Estimated by a model fitted to DFT

4H-carborundum (P63mc, No. 186), B_C–S_Si by ML-predicted DFT-HSE06 (remark: shallow levels aren't counted) -> transition level above valence band (0/-1) 2.91 eV